ML-r2SCAN meta-GGA predicts that tetragonal Ba5Ge4Ga (P4/mmm) has a predicted band gap of 0.00 eV.

ML-r2SCAN meta-GGA gives ZrTiNb4 (P2/m) a predicted band gap of 0.00 eV.

ML-r2SCAN meta-GGA predicts that Ba3In3AlB4N4 (Pmm2) has a predicted band gap of 0.00 eV.

ML-r²SCAN+rVV10 predicts that Rb3MgCl5 (I4/mcm) has a predicted band gap of 5.25 eV.

ML-DFT (PBEsol) gives YWZn4 (Pbam) a predicted band gap of 0.00 eV.

ML-r2SCAN meta-GGA predicts that orthorhombic GaCd2Y3Ca5 (Pmm2) has a predicted band gap of 0.00 eV.

ML-r2SCAN meta-GGA gives trigonal Sc2DyC2 (P-3m1) (remark: 4f levels left out) a predicted band gap of 0.00 eV.

ML-r²SCAN+rVV10 gives NaBi4Te7 (P-3m1) a predicted band gap of 0.00 eV.